Surrogate-model predictions

wurtzite GaN [P63mc], Mg on the Ga sublattice in the first coordination shell of As at a site normally held by Ga
functional: ML-estimated HSE06
binding energy with the Fermi level at the conduction band's bottom: 0.19 eV

anatase (TiO2), one La atom in place of a host Ti atom next to an empty Ti lattice site
functional: ML-predicted HSE06
binding energy with pair and constituents neutral: 1.04 eV

α-SnO, Si on Sn's site next to interstitial Cr
functional: surrogate HSE06
complex binding energy for total charge +2: 0.54 eV

4H-SiC, Li at an interstitial site immediately neighbouring C at an interstitial site
functional: ML-HSE06
remark: shallow levels aren't counted
thermodynamic +3/+2 level above the valence band: 0.21 eV

germanium, mobile interstitial Si [0]
functional: ML-predicted r2SCAN
diffusion barrier: 0.56 eV

Al2O3 [C2/m], Ba_i carrying total charge +2, θ-phase
functional: ML-estimated r2SCAN
migration barrier: 1.27 eV

silicon, Mn at an interstitial site paired with one Sb atom in place of a host Si atom at nearest-neighbour distance
functional: surrogate HSE06
binding energy (positive if they attract) (Sb_Si(+1) + Mn_i(0) → Sb_Si–Mn_i(+1)): 0.07 eV

baddeleyite (ZrO2), F_O-In_Zr pair
functional: ML-predicted HSE06
binding energy (positive if they attract) (F_O(0) + In_Zr(-1) + e⁻ → F_O–In_Zr(-2)): 0.75 eV

monoclinic HfO<sub>2</sub> [P2<sub>1</sub>/c], N-on-O substitution next to a vanadium interstitial
functional: ML-estimated HSE06
remark: shallow levels aren't counted
E<sub>CBM</sub> - E(+4/+2): 4.76 eV

Hf0.5Zr0.5O2 in hafnia's polar orthorhombic form, with Hf and Zr in alternate (001) planes, Ta atom occupying a Hf site next to Ti in place of one Zr atom
functional: estimated HSE06
remark: shallow levels aren't counted
transition level above valence band (+1/0): 3.61 eV

rutile GeO2, carbon substituting for germanium next to a P_O substitution
functional: estimated HSE06
complex binding energy for total charge -1: 1.55 eV

c-In2O3, Cl on O's site next to a vacancy of In
functional: surrogate HSE06
binding energy (positive if they attract) (between neutral defects): 2.25 eV